Machine-learning estimates, not calculations

{"formula": "Pd(100) on a PdGa(100) substrate", "xc": "ML-estimated r2SCAN+rVV10", "separation work [J/m^2]": 3.4}